Surrogate-model predictions

According to surrogate r2SCAN+rVV10, a TiSe2(0001) [P-3m1]/FeCo(110) [Pm-3m] junction has a W_sep of 1.46 J m⁻².
At the surrogate r2SCAN+rVV10 level, a W(110) [Im-3m]/CdS(10-10) [P63mc] junction (remark: this method failed a lab check: work of separation) shows a W_sep of 1.97 J m⁻².
According to surrogate r2SCAN+rVV10, a VIr3(100) [Pm-3m]/Nb3Te4(10-10) [P63/m] junction has a W_sep of 2.61 J m⁻².
According to surrogate r2SCAN+rVV10, a TaIr3(110) [Pm-3m]/Bi2SiO5(110) [Cmc21] junction (remark: this method failed a lab check: work of separation) has a W_sep of 2.97 J m⁻².
At the surrogate r2SCAN+rVV10 level, Fm-3m Fe3Si(111) on P-6c2 BaTiSi3O9(0001) (remark: this method failed a lab check: work of separation) shows a W_sep of 1.77 J m⁻².
At the surrogate r2SCAN+rVV10 level, a Te2SO7(010) [Pmn21]/As2Te3(100) [C2/m] junction shows a W_sep of 0.12 J m⁻².
At the surrogate r2SCAN+rVV10 level, Ce(111) on top of rock salt-type ZrN(001) (remark: this method has passed no lab check, and failed one on pairs that react) shows a W_sep of 2.39 J m⁻².
At the surrogate r2SCAN+rVV10 level, a DyCl3(010) [Cmcm]/AgInSe2(110) [I-42d] junction shows a W_sep of 0.2 J m⁻².
At the surrogate r2SCAN+rVV10 level, Pnma IrGe(011) on Pm-3m MgAu(100) shows a W_sep of 2.5 J m⁻².
According to surrogate r2SCAN+rVV10, a LaRh(010) [Cmcm]/Ti5Al2C3(0001) [R-3m] junction has a W_sep of 2.63 J m⁻².
According to surrogate r2SCAN+rVV10, a FeRh(110) [Pm-3m]/GeTe(100) [Fm-3m] junction (remark: this method failed a lab check: work of separation) has a W_sep of 1.99 J m⁻².
According to surrogate r2SCAN+rVV10, a Nb3B2(100) [P4/mbm]/CuSbS2(001) [Pnma] junction (remark: this method failed a lab check: work of separation) has a W_sep of 3.64 J m⁻².
At the surrogate r2SCAN+rVV10 level, a Pd(100) [Fm-3m]/YCo5(10-10) [P6/mmm] junction shows a W_sep of 3.91 J m⁻².
At the surrogate r2SCAN+rVV10 level, CuZn(110) on top of C(110) (diamond type) (remark: this method failed its lab check) shows a W_sep of 2.97 J m⁻².
At the surrogate r2SCAN+rVV10 level, a Mn3Ga(001) [I4/mmm]/Co2MnAl(100) [Fm-3m] junction shows a W_sep of 5 J m⁻².
According to surrogate r2SCAN+rVV10, Pb(111) on top of MnP-type PdSi(011) (remark: this method has passed no lab check, and failed one on pairs that react) has a W_sep of 1.39 J m⁻².
At the surrogate r2SCAN+rVV10 level, TiAl(101) on top of Pb-terminated tetragonal perovskite-type PbTiO3(100) (remark: this method failed a lab check: a work of adhesion's change between two substrates) shows a W_sep of 1.1 J m⁻².
According to surrogate r2SCAN+rVV10, Fm-3m YH2(111) on Pnnm CuSe2(010) has a W_sep of 2.47 J m⁻².
At the surrogate r2SCAN+rVV10 level, a NiAs(10-10) [P63/mmc]/Bi4Si3O12(110) [I-43d] junction (remark: this method failed a lab check: work of separation) shows a W_sep of 0.62 J m⁻².
At the surrogate r2SCAN+rVV10 level, a NiFe2O4(100) [Imma] [spinel (110)]/BaSrTi2O6(100) [I4mm] [perovskite (110)] junction shows a W_sep of 2.59 J m⁻².
According to surrogate r2SCAN+rVV10, a BaNbO3(110) [Pm-3m]/V3S(110) [I-42m] junction has a W_sep of 1.71 J m⁻².
According to surrogate r2SCAN+rVV10, a RuO2(100) [P42/mnm]/Hf5Si3(10-10) [P63/mcm] junction has a W_sep of 5.64 J m⁻².
According to surrogate r2SCAN+rVV10, P21/c Sr2B2O5(101) on P21/c TaON(100) has a W_sep of 0.67 J m⁻².
According to surrogate r2SCAN+rVV10, a V3S(101) [I-42m]/InGaAs2(100) [P-4m2] [zincblende (110)] junction (remark: this method failed a lab check: work of separation) has a W_sep of 2.25 J m⁻².
At the surrogate r2SCAN+rVV10 level, R-3m Ba3P2O8(0001) on P-3m1 MgI2(0001) shows a W_sep of 0.22 J m⁻².
According to surrogate r2SCAN+rVV10, Pm-3m Ba3SnO(111) on P63/mmc Zr(0001) has a W_sep of 2.23 J m⁻².
According to surrogate r2SCAN+rVV10, a TiB2(0001) [P6/mmm]/TiGe2(010) [Fddd] junction has a W_sep of 4.45 J m⁻².
At the surrogate r2SCAN+rVV10 level, a ZrRh3(111) [Pm-3m]/MgO2H2(0001) [P-3m1] junction (remark: this method failed a lab check: work of separation) shows a W_sep of 0.95 J m⁻².
According to surrogate r2SCAN+rVV10, a CaPtF6(01-12) [R-3]/Li2PdO2(011) [Immm] junction has a W_sep of 0.81 J m⁻².
According to surrogate r2SCAN+rVV10, P3221 SiO2(10-11) on P4/nmm Ba2OTe(001) has a W_sep of 1.26 J m⁻².
According to surrogate r2SCAN+rVV10, Fm-3m YN(100) on P42/mmc PtS(101) has a W_sep of 1.45 J m⁻².
At the surrogate r2SCAN+rVV10 level, a PtSi(101) [Pnma]/RuO2(100) [P42/mnm] junction shows a W_sep of 2.03 J m⁻².